Estimated by a model fitted to DFT

## Nb(110)/Ag2BaSnS4(100) interface
ML-predicted r2SCAN+rVV10 results
remark: this method failed a lab check: work of separation
W_sep: 2.59 J m-2